Properties predicted by machine learning for known or invented materials (not first-principles results)

compound	space group	system	theory	remark	result
CoTi4S8	C2/m	(110) surface	ML-RPBE	-	adsorption energy of atomic hydrogen at the GGA-RPBE level 0.17 eV
Na3GdGa2Sn2O10	I-4	-	ML-r2SCAN	-	effective mass of a hole (m*_h) 3.7 m_0
YAuO3	Pbcm	-	ML-r2SCAN	without LO-TO splitting	highest phonon wavenumber at q = 0 (without LO–TO splitting) 688 cm^-1
VOI3	C2	-	ML-r²SCAN and r²SCAN+rVV10	-	static dielectric constant ε_0 10.5
VAg2Pd14S18	P2/m	-	ML-r2SCAN	-	electron-phonon resistivity at 300 K 106 micro-ohm cm
Ba6Ca3Ce9Y2Ga4O36	Amm2	-	ML-HSE06	-	predicted bandgap energy 3.74 eV
monolayer α-In2Se3 (tetrahedral In down) on Re(0001)	-	-	ML-r²SCAN+rVV10 with HSE06 band edges	this method failed a lab check	Φ_Bn 0.14 eV
C49 ZrSi2 (010)/tetragonal BaTe2 (112) interface	-	-	ML-r²SCAN+rVV10	this method failed a lab check	work of interfacial separation 1.60 J/m^2
Ta4F	P4/mcc	-	ML-r2SCAN	-	enthalpy of formation -0.60 eV per atom
F-43m GaP(110) on R3m MoS2(0001)	-	-	ML-r²SCAN+rVV10	this method failed a lab check	work of interfacial separation 0.26 J/m^2
Ac2C2N	R-3m	-	ML-PBEsol	-	electron-phonon resistivity at 300 K 42.3 micro-ohm cm
Y2RhNi3	R-3m	-	ML-r2SCAN	-	Drude plasma frequency 3.60 eV
NiP2O6 (nickel(II) metaphosphate)	P21/c	-	ML-r²SCAN+U	without LO-TO splitting	highest phonon wavenumber at q = 0 (without LO–TO splitting) 1279 cm^-1
(As4SeO2)(As4O3)2	P-1	-	ML-r²SCAN+D4	-	enthalpy of formation -0.74 eV per atom
BaIr2O5	C2/m	(001) surface	ML-r²SCAN+rVV10	-	electron work function 2.29 eV
Mg2HgZnTe4	I-42m	iron dopant on a magnesium site	ML-HSE06	further charges may be stable	trap level E_t − E_v (0/+) 0.25 eV
xenotime-type lutetium orthoarsenate	-	molybdenum dopant on an arsenic site	ML-r²SCAN with HSE06 band edges	further charges may be stable	trap level E_t − E_v (0/+) 4.19 eV
a-(SiO2)0.582(La2O3)0.277(Al2O3)0.092(Ta2O5)0.05	-	-	ML-r2SCAN	a learned potential made the glass	predicted E_g including tail states 4.41 eV
W (110) deposited on TiSi2 (010) (C54 type)	-	-	ML-r²SCAN+rVV10	this method failed a lab check	work of separation (WoS) 4.47 J/m^2
MnRhGeO6	P42nm	-	ML-r²SCAN+U and HSE06	-	static dielectric constant ε_0 18.7
Ag2TaNbO6	P4/mmm	(113) surface, from the bulk band edges	ML-r2SCAN	-	VBM depth below vacuum 6.20 eV
a-(ZnO)0.651(Ga2O3)0.093(GeO2)0.186(Nb2O5)0.07	-	-	ML-r²SCAN+rVV10	a learned potential made the glass	ΔE_f -1.90 eV per atom
Nb2O3I4	C2/c	nitrogen dopant on an oxygen site	ML-r²SCAN with HSE06 band edges	further charges may be stable	trap level E_t − E_v (0/+) 0.01 eV
a-Ag10P37Te53 (at.%)	-	-	ML-r2SCAN	a learned potential made the glass	static relative permittivity 30.6
a-(Bi2O3)0.418(ZrO2)0.582	-	-	ML-r2SCAN	a learned potential made the glass	static relative permittivity 25.4
AgCdInSe3	C2221	-	ML-r²SCAN+rVV10	-	enthalpy of formation -0.56 eV per atom
SbPb2	P3m1	(11-20) surface	ML-r2SCAN	-	electron work function 3.99 eV
Ra2ZrSnO6	Fm-3m	-	ML-r2SCAN	without LO-TO splitting	highest phonon wavenumber at q = 0 (without LO–TO splitting) 740 cm^-1
Ca2La4Zn7Pd10Rh2	Amm2	-	ML-r2SCAN	-	bulk elastic modulus 99 GPa
Ag2AuPSe4	Pmn21	silicon dopant on a phosphorus site	ML-HSE06	further charges may be stable	trap level E_t − E_v (0/+) 0.01 eV
BiV3O9	C2221	(041) surface, from the bulk band edges	ML-r2SCAN	-	VBM depth below vacuum 8.66 eV
ZnSiSb2	P21	(101) surface	ML-r2SCAN	-	surface energy σ 0.50 J/m^2